At the ML-r²SCAN and r²SCAN+rVV10 level, AuYS₂ (Pmn2₁) shows an ε_s of 14.6.

At the ML-r²SCAN+rVV10 level, amorphous Ni61Si39 oxynitride with 37% N (remark: a learned potential made the glass) shows a ρ of 4.08 g/cm^3.

At the ML-HSE06 level, Ge₂₁As₂₁Te₂₁Se₃₇ glass (remark: a learned potential made the glass) shows a predicted bandgap without tail states of 1.76 eV.

At the ML-r²SCAN+rVV10 level, amorphous Al81La19 oxide (remark: a learned potential made the glass) shows a formation energy of -3.35 eV per atom.